ML-PBEsol + SOC gives magnesium platinum arsenide (MgPtAs) (#216) a resistivity ρ at 300 K of 30.3 μΩ·cm. ML-PBEsol gives MoMnCo2B2 (I4/mmm) a resistivity ρ at 300 K of 34.4 μΩ·cm. ML-r²SCAN predicts that TiCu2P (I41/amd) has a resistivity ρ at 300 K of 40.1 μΩ·cm. ML-r²SCAN predicts that intermetallic Th6Cu2Ni4Au3 (#148) has a resistivity ρ at 300 K of 81 μΩ·cm. ML-r²SCAN predicts that NiIr4In5 (P4/mmm) has a resistivity ρ at 300 K of 10.3 μΩ·cm. ML-r²SCAN gives yttrium platinum arsenide (Y2PtAs2) (#166) a resistivity ρ at 300 K of 64 μΩ·cm. ML-r²SCAN gives tantalum zirconium boride (Ta2ZrB2) (#127) a resistivity ρ at 300 K of 16.9 μΩ·cm. ML-r²SCAN predicts that Ir3Mg (R-3m) has a resistivity ρ at 300 K of 16.9 μΩ·cm.